Machine-learning estimates for materials that may not exist.

crystal & space group & case & functional & remark & result \\
\hline
amorphous Si58Al42 oxynitride with 36% N & - & - & an ML model of a learned potential & - & density 2.77 g/cm³ \\
two-layer Nb3SBr7 slab & - & - & ML-r2SCAN+rVV10 & this method failed a lab check & work of separation 0.248 J/m² \\
Na3Nb3Au3I13F3 & C2/m & - & ML-r2SCAN+rVV10 & - & mean electron effective mass 5.6 m_e \\
LaRh2 on top of Si(110), with Pt segregation & - & - & ML-DFT (r2SCAN) & - & interface energy -1.08 J/m² \\
H24C21N8O7 & Cm & - & ML-r2SCAN+rVV10 & - & hole mass 10.5 m_e \\
NaNb8In & P4/nmm & - & ML-r2SCAN+rVV10 & - & formation energy 0.01 eV/atom \\
C6H4Cl2O2 & P21/c & (101)-oriented surface & ML-DFT (r2SCAN) & - & ionization energy 6.22 eV \\
Li5Th2U2BeN9 & P2/m & - & ML-DFT (r2SCAN) & - & mean electron effective mass 5.0 m_e \\
MgGa6GeAs8 & F-43m & (110)-oriented surface & ML-DFT (r2SCAN) & - & ionization energy 5.09 eV \\
amorphous Se-Ge-As (19 at.% Ge and 6 at.% As, balance Se) & - & - & ML-r2SCAN+rVV10 & a learned potential made the glass & Young's modulus 13.0 GPa \\
In0.75Ga0.25As/MgS0.25Se0.75 heterojunction, (001) orientation, at the in-plane lattice constant of GaAs & - & - & ML-HSE06 with spin–orbit coupling & this method failed a lab check & hole barrier from the first layer into the second 2.04 eV \\
nickel germanide NiGe3 & C2/m & - & ML-DFT (r2SCAN) & without LO-TO splitting & highest zone-center phonon frequency 278 cm-1 \\